Hf-terminated SrHfO3(010) covered by CoAl(110) by ML-r²SCAN+rVV10 with HSE06 band edges → electron injection barrier 2.51 eV
Al-terminated LiAlO2(101) covered by CoAl(110) by ML-r²SCAN+rVV10 with HSE06 band edges → electron injection barrier 2.99 eV
SrO(001) covered by La(111) by ML-r²SCAN+rVV10 with HSE06 band edges → electron injection barrier 0.75 eV
TiN(001) on BaO(001) (rock salt structure) by ML-r²SCAN+rVV10 with HSE06 band edges → electron injection barrier 0.32 eV
Ni(001) on InTaO4(−111) (wolframite structure) by ML-r²SCAN+rVV10 with HSE06 band edges → electron injection barrier 2.01 eV
AlF3(01−12) covered by Cu(001) by ML-r²SCAN+rVV10 with HSE06 band edges → electron injection barrier 1.95 eV
tetragonal zirconia-structured ZrO2(101) covered by Bi(0001) by ML-r²SCAN+rVV10 with HSE06 band edges → electron injection barrier 1.68 eV
MgSiN2(010) covered by Cu(001) by ML-r²SCAN+rVV10 with HSE06 band edges → electron injection barrier 2.96 eV
MgF2(100) covered by Zr(0001) by ML-r²SCAN+rVV10 with HSE06 band edges → electron injection barrier 2.30 eV
Li3PO4(110) covered by V(110) by ML-r²SCAN+rVV10 with HSE06 band edges → electron injection barrier 3.49 eV
LaPO4(001) covered by Ag(001) by ML-r²SCAN+rVV10 with HSE06 band edges → electron injection barrier 3.07 eV
LiYF4(112) covered by Ca(111) by ML-r²SCAN+rVV10 with HSE06 band edges → electron injection barrier 2.26 eV
Y2O3(110) covered by Pt(111) by ML-r²SCAN+rVV10 with HSE06 band edges → electron injection barrier 3.10 eV
Cd(0001) on Ca-ended CaSnO3(010) (orthorhombic perovskite structure) by ML-r²SCAN+rVV10 with HSE06 band edges → electron injection barrier 0.71 eV
YPO4(100) covered by Pd(111) by ML-r²SCAN+rVV10 with HSE06 band edges → electron injection barrier 4.30 eV
polar orthorhombic hafnia-structured ZrO2(210) covered by Os(0001) by ML-r²SCAN+rVV10 with HSE06 band edges → electron injection barrier 2.38 eV
LaScO3(100) covered by CuAu(101) by ML-r²SCAN+rVV10 with HSE06 band edges → electron injection barrier 2.77 eV
Cu3Au(111) on CaZrO3(001) (orthorhombic perovskite structure) by ML-r²SCAN+rVV10 with HSE06 band edges → electron injection barrier 2.08 eV
corundum-structured Ga2O3(0001) covered by Be(0001) by ML-r²SCAN+rVV10 with HSE06 band edges → electron injection barrier 1.28 eV
RuAl(110) on Sb2O3(100) (valentinite structure) by ML-r²SCAN+rVV10 with HSE06 band edges → electron injection barrier 1.22 eV
Cu(001) on YPO4(100) (zircon structure) by ML-r²SCAN+rVV10 with HSE06 band edges → electron injection barrier 3.47 eV
BeO(11−20) covered by TiAl(101) by ML-r²SCAN+rVV10 with HSE06 band edges → electron injection barrier 4.72 eV
WO3(−101) covered by Re(0001) by ML-r²SCAN+rVV10 with HSE06 band edges → electron injection barrier 0.04 eV
NaCl(110) covered by Ag(001) by ML-r²SCAN+rVV10 with HSE06 band edges → electron injection barrier 2.62 eV